{"compound": "tetragonal Fe2B(101)/TiO2(112) [I4_1/amd]", "method": "ML-r2SCAN+rVV10 with HSE06 band edges", "remark": "this method failed a lab check", "electron barrier [eV]": 0.30}
{"compound": "cubic Al(111)/cubic K2SiF6(111)", "method": "ML-r2SCAN+rVV10 with HSE06 band edges", "remark": "this method failed a lab check", "electron barrier [eV]": 4.35}
{"compound": "P21/m HfTe3(001) on I4/mmm Sm2O2Te(103)", "method": "ML-r2SCAN+rVV10 with HSE06 band edges", "remark": "this method failed a lab check; 4f levels left out", "electron barrier [eV]": 1.86}
{"compound": "P213 PtAl(111) on Cmc21 Mg2PN3(100)", "method": "ML-r2SCAN+rVV10 with HSE06 band edges", "remark": "this method failed a lab check", "electron barrier [eV]": 3.15}
{"compound": "monoclinic TaSb2(001)/rhombohedral MgCN2(01-12)", "method": "ML-r2SCAN+rVV10 with HSE06 band edges", "remark": "this method failed a lab check", "electron barrier [eV]": 1.66}
{"compound": "P63/mmc La(0001) on I41/amd YPO4(110)", "method": "ML-r2SCAN+rVV10 with HSE06 band edges", "remark": "this method failed a lab check", "electron barrier [eV]": 2.07}
{"compound": "hexagonal Co(0001)/cubic RbI(110), lattice match 4", "method": "ML-r2SCAN+rVV10 with HSE06 band edges", "remark": "this method failed a lab check", "electron barrier [eV]": 1.46}
{"compound": "I4/mmm Mn2Au(001) on P42/mnm MgTa2O6(100)", "method": "ML-r2SCAN+rVV10 with HSE06 band edges", "remark": "this method failed a lab check", "electron barrier [eV]": 0.49}
{"compound": "hexagonal Re(0001)/orthorhombic MgNb2O6(010)", "method": "ML-r2SCAN+rVV10 with HSE06 band edges", "remark": "this method failed a lab check", "electron barrier [eV]": 1.13}
{"compound": "cubic Ac(110)/tetragonal CaGeN2(110)", "method": "ML-r2SCAN+rVV10 with HSE06 band edges", "remark": "this method failed a lab check", "electron barrier [eV]": 1.81}
{"compound": "tetragonal NbP(001)/tetragonal CuAlS2(101)", "method": "ML-r2SCAN+rVV10 with HSE06 band edges", "remark": "this method failed a lab check", "electron barrier [eV]": 1.63}
{"compound": "cubic ThRh3(111)/cubic Ge(111)", "method": "ML-r2SCAN+rVV10 with HSE06 band edges", "remark": "this method failed a lab check", "electron barrier [eV]": 0.63}
{"compound": "cubic Pt(111)/monoclinic SrSiO3(10-1)", "method": "ML-r2SCAN+rVV10 with HSE06 band edges", "remark": "this method failed a lab check", "electron barrier [eV]": 3.08}
{"compound": "tetragonal Pt2Si(112)/orthorhombic Bi2TeO6(010)", "method": "ML-r2SCAN+rVV10 with HSE06 band edges", "remark": "this method failed a lab check", "electron barrier [eV]": 0.52}
{"compound": "P-3m1 PtSe2(0001) on P42/mnm GeO2(100)", "method": "ML-r2SCAN+rVV10 with HSE06 band edges", "remark": "this method failed a lab check", "electron barrier [eV]": -0.07}
{"compound": "cubic LaZn(100)/cubic GeTe(100)", "method": "ML-r2SCAN+rVV10 with HSE06 band edges", "remark": "this method failed a lab check", "electron barrier [eV]": 0.24}
{"compound": "hexagonal YGa2(10-11)/monoclinic LaVO4(001), lattice match 3", "method": "ML-r2SCAN+rVV10 with HSE06 band edges", "remark": "this method failed a lab check", "electron barrier [eV]": 0.64}
{"compound": "tetragonal Ta2B(001)/rhombohedral Bi2Te2Se(0001)", "method": "ML-r2SCAN+rVV10 with HSE06 band edges", "remark": "this method failed a lab check", "electron barrier [eV]": -0.71}
{"compound": "cubic MgAg(100)/cubic SrF2(111)", "method": "ML-r2SCAN+rVV10 with HSE06 band edges", "remark": "this method failed a lab check", "electron barrier [eV]": 1.75}
{"compound": "cubic TmAu(100)/cubic LiCl(100)", "method": "ML-r2SCAN+rVV10 with HSE06 band edges", "remark": "this method failed a lab check; 4f levels left out", "electron barrier [eV]": 2.30}
{"compound": "P63/mmc NbSe2(0001) on Pnma Sr3GeO(100)", "method": "ML-r2SCAN+rVV10 with HSE06 band edges", "remark": "this method failed a lab check", "electron barrier [eV]": 0.79}
{"compound": "hexagonal Mg(0001)/tetragonal CaMoO4(112)", "method": "ML-r2SCAN+rVV10 with HSE06 band edges", "remark": "this method failed a lab check", "electron barrier [eV]": 0.32}
{"compound": "Pnma NiSi(111) on Pbcn CaB2O4(101)", "method": "ML-r2SCAN+rVV10 with HSE06 band edges", "remark": "this method failed a lab check", "electron barrier [eV]": 2.72}
{"compound": "hexagonal Hf(0001)/cubic BeSe(100)", "method": "ML-r2SCAN+rVV10 with HSE06 band edges", "remark": "this method failed a lab check", "electron barrier [eV]": 1.48}
{"compound": "Cmcm VB(010) on P4mm BaTiO3(100)", "method": "ML-r2SCAN+rVV10 with HSE06 band edges", "remark": "this method failed a lab check", "electron barrier [eV]": 0.30}
{"compound": "cubic Al(100)/tetragonal ZnSb2O6(100), lattice match 2", "method": "ML-r2SCAN+rVV10 with HSE06 band edges", "remark": "this method failed a lab check", "electron barrier [eV]": -0.65}
{"compound": "W(111) [Pm-3n]/cubic Dy2O3(110)", "method": "ML-r2SCAN+rVV10 with HSE06 band edges", "remark": "this method failed a lab check; 4f levels left out", "electron barrier [eV]": 1.35}
{"compound": "P-6m2 TaN(10-10) on Fm-3m LiCl(100), fit 2", "method": "ML-r2SCAN+rVV10 with HSE06 band edges", "remark": "this method failed a lab check", "electron barrier [eV]": 5.33}
{"compound": "cubic NiAl(110)/rhombohedral TlBiTe2(10-14)", "method": "ML-r2SCAN+rVV10 with HSE06 band edges", "remark": "this method failed a lab check", "electron barrier [eV]": -0.38}
{"compound": "P63/mmc Os(0001) on P-3m1 SnS2(0001)", "method": "ML-r2SCAN+rVV10 with HSE06 band edges", "remark": "this method failed a lab check", "electron barrier [eV]": 0.65}
{"compound": "W(100) [Pm-3n]/rhombohedral RbYS2(10-14)", "method": "ML-r2SCAN+rVV10 with HSE06 band edges", "remark": "this method failed a lab check", "electron barrier [eV]": 0.65}
{"compound": "cubic LuRh2(100)/monoclinic As2S3(010)", "method": "ML-r2SCAN+rVV10 with HSE06 band edges", "remark": "this method failed a lab check", "electron barrier [eV]": 1.44}